Estimated by a model fitted to DFT

Calculations on Au(100) [Fm-3m] on top of Pd$_{13}$Te$_{3}$(100) [Fd-3m] with estimated r²SCAN+rVV10 yield a work of separation of 2.53 J/m².

With estimated r²SCAN+rVV10, we obtain for YZn(100) [Pm-3m] on top of Ta$_{2}$Ni(211) [I4/mcm] a work of separation of 3.65 J/m².

Calculations on Fe$_{3}$Si(100) [Fm-3m] on top of CuTe(001) [Pmmn] with estimated r²SCAN+rVV10 yield a work of separation of 1.79 J/m².

With estimated r²SCAN+rVV10, we obtain for ErMg(110) [Pm-3m] on top of Ba$_{2}$OTe(001) [P4/nmm] (remark: this method failed a lab check: work of separation) a work of separation of 0.57 J/m².